Surrogate-model predictions

WTe2(001) (Pmn2_1)/SrF2(111) (Fm-3m) interface
functional: ML-estimated r2SCAN+rVV10
remark: this method failed a lab check: work of separation
ideal work of separation (W_sep): 0.2 J m-2

TaSi2(10-10) (P6_422)/NiTe2(0001) (P-3m1) interface
functional: ML-estimated r2SCAN+rVV10
ideal work of separation (W_sep): 1.7 J m-2